Surrogate-model predictions

Task: estimate the estimated HSE06 result for substitutional Ca on the Sc site adjacent to the Be interstitial in cubic Sc2O3 (space group Ia-3) (remark: shallow levels aren't counted).
Answer: +1/-1 level relative to the VBM 4.98 eV

Task: estimate the ML-HSE06 result for Si on As's site next to interstitial Cu in cubic BAs (space group F-43m).
Answer: binding energy when E_F lies at mid-gap 0.84 eV

Q: What does ML-predicted HSE06 give for migration of interstitial B in ZnO (space group P63mc) (wurtzite, charge +1)?
A: The kinetic barrier to long-range diffusion is 1.17 eV.

Q: What does estimated HSE06 give for the first-neighbour pair formed by an interstitial H atom and the Sb-on-Ga substitution in β-Ga2O3?
A: The stabilization energy of the pair in Sb_Ga(0) + H_i(+1) → Sb_Ga–H_i(+1) is 0.3 eV.

Task: estimate the ML-HSE06 result for the Lu-on-Ga substitution immediately neighbouring one Cl atom in an interstitial position in ZB GaAs.
Answer: reaction energy gain for Lu_Ga(0) + Cl_i(+1) → Lu_Ga–Cl_i(+1) 0.37 eV

Q: What does surrogate HSE06 give for the C_O-F_O complex in θ-Al2O3?
A: The pair binding energy (C_O(+4) + F_O(+1) → C_O–F_O(+5)) is -1.72 eV.

Q: What does surrogate HSE06 give for the La_Ge-Sb_Ge complex in rutile GeO2 (space group P42/mnm) (remark: shallow levels aren't counted)?
A: The position of the +2/+1 level above the VBM is 0.18 eV.

Task: estimate the estimated HSE06 result for a nearest-neighbor pair of interstitial Li and Y at a Hf site in monoclinic HfO2.
Answer: binding energy of the neutral pair 5.28 eV

Task: estimate the surrogate HSE06 result for one Co atom in an interstitial position as a nearest neighbour of substitutional P on the Al site in wurtzite AlN (space group P63mc) (remark: shallow levels aren't counted).
Answer: ε(0/-1) − E_V 4.24 eV

Q: What does estimated HSE06 give for the Sn_In substitutional defect adjacent to a single Ti atom replacing Zn in InGaZnO4 (space group P2/m) (an ordered alloy)?
A: The defect-pair binding energy for Sn_In(+1) + Ti_Zn(+2) → Sn_In–Ti_Zn(+3) is -0.57 eV.

Task: estimate the ML-predicted HSE06 result for P substituting for O beside Be substituting for La in rhombohedral LaAlO3 (space group R-3c).
Answer: reaction energy gain for Be_La(-1) + P_O(-1) → Be_La–P_O(-2) 1.05 eV

Q: What does estimated HSE06 give for Pd on Si's site next to Sn on Si's site in silicon?
A: The binding energy (positive if they attract) (Pd_Si(0) + Sn_Si(0) → Pd_Si–Sn_Si(0)) is 0.24 eV.

Task: estimate the ML-estimated r2SCAN result for migration of interstitial sulfur in ZnTe (space group F-43m) (zinc-blende, charge 0).
Answer: rate-limiting migration barrier 0.55 eV

Task: estimate the estimated HSE06 result for the Ge_Si-V_O complex in zircon, ZrSiO4 (remark: shallow levels aren't counted).
Answer: 0/-1 level below the conduction band minimum 0.83 eV

Q: What does estimated HSE06 give for the nearest-neighbour pair of one Cl atom in place of a host N atom and a single Ge atom replacing B in cubic BN?
A: The pair binding energy at total charge 0 is 2.35 eV.

Task: estimate the ML-estimated HSE06 result for Al on Mo's site next to N on S's site in bulk 2H-MoS2 (remark: shallow levels aren't counted).
Answer: position of the -1/-2 level above the VBM 0.63 eV